At the ML model of the study of adsorption in HSE06+D4 (starting from r2SCAN's structures) level, a Zr₁₂GeO₂₁F₆(01-18) slab in R-3m shows a CO adsorption energy (HSE06+D4) of -1.20 eV.
According to ML-DFT-r2SCAN, Sr₅Ti₂W₂O₁₅ in P-3m1 has a ΔH_f of -3.15 eV/atom.
At the ML-r2SCAN+rVV10 level, Sc4Cr5WO24 in P21212 shows a ΔH_f of -2.48 eV/atom.
At the ML-DFT-r2SCAN level, Y₅Zr₆S₆N₂ in R3m shows a predicted band gap of 0.00 eV.